1. In0.375Ga0.625As/Hg0.25Cd0.75S0.875Te0.125 on Ge0.9Sn0.1(001): ML-HSE06 with spin–orbit coupling (remark: this method failed a lab check) electron barrier from the first layer into the second -0.30 eV
2. cubic BaSrMgMoO6 [F-43m, No. 216]: ML-HSE06, on the structure from r²SCAN+U electronic permittivity 4.24
3. PtGa2 on diamond(111): ML-r²SCAN interface energy 3.67 J/m²
4. amorphous silicon-boron-nitrogen-hydrogen (14 at.% Si, 26 at.% B, 30 at.% N and 30 at.% H, mass density 2.327 g cm⁻³): ML-r²SCAN+rVV10 (remark: a learned potential made the glass) formation energy -0.53 eV/atom
5. orthorhombic AcTbMgSnH4 [Cmce, No. 64]: ML-HSE (remark: 4f levels left out) predicted band gap 0.55 eV
6. monoclinic strontium magnesium tetrafluoride [P2_1/c, No. 14]: ML-r²SCAN shear modulus 33.6 GPa
7. Fe2B [Fddd], (011) surface: ML-r²SCAN surface energy 2.72 J/m2
8. orthorhombic dipalladium silicide [Pnma, No. 62]: ML-HSE predicted band gap 0.00 eV
9. orthorhombic Mg2Au4Ga3Si [Ama2, No. 40]: ML-r²SCAN shear modulus 24.4 GPa
10. hexagonal Ga3BC [P6_3/mmc, No. 194]: ML-r²SCAN (remark: without LO-TO splitting) highest zone-center phonon 945 cm-1
11. orthorhombic Ba6Gd3IrC6S18F13 [Pbcn, No. 60]: ML-r²SCAN static dielectric constant 8.9
12. orthorhombic hafnium monosilicide [Pnma, No. 62], (001) surface plane: ML-GGA-PBEsol work function 3.80 eV
13. junction between β-Ga1.5In0.5O3 and β-AlGaO3 grown on β-Al0.75In0.25GaO3(001): an ML model of a dielectric-dependent hybrid with spin–orbit coupling (remark: this method failed a lab check) electron barrier from the first layer into the second 1.23 eV
14. monoclinic Sc6GeSb2Se3 [C2/m, No. 12]: ML-r²SCAN plasma frequency 3.64 eV
15. Mg2SnGe2 [P4/mbm], Mg migration by the vacancy mechanism, path: the easiest: ML-r²SCAN on a learned potential's paths migration barrier 0.61 eV
16. orthorhombic LaPS [Pnma, No. 62], (101) surface plane, from the bulk band edges: ML-HSE ionization potential 3.96 eV